Estimates for ideal, clean interfaces

formula  method  remark  work of separation [J/m²]
cubic RuAl(110) grown on cubic Ca3BiN(110)  estimated r2SCAN+rVV10  this method failed a lab check: work of separation  1.22
hexagonal Ti5Si3(0001) grown on rhombohedral KErTe2(0001)  estimated r2SCAN+rVV10  this method failed a lab check: work of separation  0.86
Ce(111)/B-terminated aluminium diboride-structured HfB2(0001)  estimated r2SCAN+rVV10  this method has passed no lab check, and failed one on pairs that react  5.69
cubic ScPd3(110) grown on cubic La2O3(110)  estimated r2SCAN+rVV10  this method failed a lab check: work of separation  2.07
orthorhombic CrB(111) grown on fcc Pb(100)  estimated r2SCAN+rVV10  -  1.72
hexagonal BeO(11-20) grown on cubic RbBr(110)  estimated r2SCAN+rVV10  -  0.32
cubic Li3Sb(100) grown on trirutile ZnSb2O6(100)  estimated r2SCAN+rVV10  -  1.96
fcc Au(110) grown on rhombohedral InF3(10-14)  estimated r2SCAN+rVV10  this method failed a lab check: work of separation  0.78